{"compound": "NiHg₂S₃", "space_group": "#62", "method": "ML-r2SCAN+rVV10", "separation between the lowest conduction band and the next one of the same spin [eV]": 0.10}
{"compound": "CaMnSnO4", "space_group": "Pmc21", "method": "ML-r2SCAN+U", "separation between the lowest conduction band and the next one of the same spin [eV]": 1.59}
{"compound": "GdLu(PO₄)₂", "space_group": "#119", "method": "ML-r2SCAN", "separation between the lowest conduction band and the next one of the same spin [eV]": 0.02}
{"compound": "Yb5Fe(PO4)6", "space_group": "P1", "method": "ML-r2SCAN+U", "separation between the lowest conduction band and the next one of the same spin [eV]": 0.03}
{"compound": "Ca3Ni2Ge4O14", "space_group": "C2/c", "method": "ML-r2SCAN+U", "separation between the lowest conduction band and the next one of the same spin [eV]": 0.01}
{"compound": "Gd₃Si₂B₃O₁₃", "space_group": "#2", "method": "ML-r2SCAN", "separation between the lowest conduction band and the next one of the same spin [eV]": 0.00}
{"compound": "K₃Np₄AgH₈F₃₂", "space_group": "#65", "method": "ML-r2SCAN+rVV10", "separation between the lowest conduction band and the next one of the same spin [eV]": 0.02}
{"compound": "alpha-manganese(II) orthogermanate", "method": "ML-r2SCAN", "separation between the lowest conduction band and the next one of the same spin [eV]": 1.49}
{"compound": "VTe₄O₁₂", "space_group": "#12", "method": "ML-r2SCAN+U", "separation between the lowest conduction band and the next one of the same spin [eV]": 0.19}
{"compound": "C₈H₁₀CuF₆S₂", "space_group": "#2", "method": "ML-r2SCAN+rVV10", "separation between the lowest conduction band and the next one of the same spin [eV]": 1.39}
{"compound": "SrVF₅", "space_group": "#15", "method": "ML-r2SCAN+U", "separation between the lowest conduction band and the next one of the same spin [eV]": 1.22}
{"compound": "C₈H₇CoN₃O₂S₂", "space_group": "#2", "method": "ML-r2SCAN+rVV10", "separation between the lowest conduction band and the next one of the same spin [eV]": 0.05}